{"formula": "Ca2TeO5", "sg": "C2/c", "xc": "ML-r2SCAN and r2SCAN+rVV10", "ionic dielectric constant": 7.5}
{"formula": "Hf2N2Se", "sg": "P-3m1", "xc": "ML-r2SCAN", "ionic dielectric constant": 14.4}